Approximate values from a learned model for real and hypothetical materials (not calculations).

When antisite Se on the Zn sublattice in Zn8S7Se [#216] is calculated with ML-DD-RSH-CAM (remark: further charges may be stable), the donor level (0/+1) above E_v is 1.1 eV.
We ran ML-HSE on Y on O's site in Tl2SnO3 [Cmcm] (remark: further charges may be stable) and found that its donor level (0/+1) above E_v is 1.6 eV.